BaRhSn4 [Cmcm], (112) surface by ML-RPBE => work function 3.57 eV
Ba2PdGaO2 [P4/nmm], (113) surface plane by ML-r2SCAN meta-GGA => work function 1.98 eV
V12As7Te2 [C2/m], (40-1) surface plane by ML-r2SCAN meta-GGA => work function 4.28 eV
CrTi2N2 [Immm], (011) surface by ML-r2SCAN meta-GGA => work function 3.61 eV
Y2Rh4GaSi3 [P4/nmm], (001) surface by ML-r2SCAN meta-GGA => work function 3.24 eV
LaAg3Zn [I4mm], (100) surface plane by ML-r2SCAN meta-GGA => work function 3.65 eV
HfBi [P213], (201) surface plane by ML-DFT (PBEsol) => work function 4.09 eV
Rh3Ge7 [Im-3m], (211) surface plane by ML-r2SCAN meta-GGA => work function 4.55 eV